Approximate values from a learned model for known or invented materials (not first-principles results):

When a neutral Sc vacancy in Sc2TiO5 [Pnma] (Sc-rich) is calculated with ML-r²SCAN, the defect formation enthalpy ΔHf is 13.22 eV.

We ran ML-r²SCAN on the neutral Sb vacancy in Fe7Ir6Sb7 [R3, #146] (Sb-rich) and found that its defect formation enthalpy ΔHf is 2.77 eV.

We ran ML-r2SCAN+rVV10 on a neutral O vacancy in Sc2(SeO3)(SeO4)(TeO3) [P21/c] (O-rich) and found that its defect formation enthalpy ΔHf is 2.06 eV.

When the neutral H vacancy in Ni(SH)2 [P2_12_12_1, #19] (H-rich) is calculated with ML-r²SCAN, the defect formation enthalpy ΔHf is 1.03 eV.

We ran ML-r²SCAN on the neutral C vacancy in C5H3AgN6 [P2_1/c, #14] (C-rich) and found that its defect formation enthalpy ΔHf is 0.26 eV.

When a neutral Zr vacancy in NaSr2InZr6 [P21/c] (Zr-rich) is calculated with ML-r²SCAN, the defect formation enthalpy ΔHf is 1.37 eV.

When a neutral Pt vacancy in Pt11Si6 [Amm2] (Pt-rich) is calculated with ML-GGA-PBEsol, the defect formation enthalpy ΔHf is 0.56 eV.

When the neutral F vacancy in Ag6GeF12 [R-3, #148] (F-rich) is calculated with ML-r²SCAN, the defect formation enthalpy ΔHf is 2.21 eV.

When the neutral W vacancy in BaY2WTe6 [Cm, #8] (W-rich) is calculated with ML-r²SCAN, the defect formation enthalpy ΔHf is 1.07 eV.

When the neutral S vacancy in Nb4TlS2 [I4/mmm, #139] (S-rich) is calculated with ML-r²SCAN, the defect formation enthalpy ΔHf is 3.47 eV.

When a neutral Mn vacancy in Mn7Cr5Al4 [P-43m] (Mn-rich) is calculated with ML-r²SCAN, the defect formation enthalpy ΔHf is 0.94 eV.

We ran ML-r2SCAN+U on the neutral O vacancy in SrFeO3 [R3m, #160] (O-rich) and found that its defect formation enthalpy ΔHf is 0.81 eV.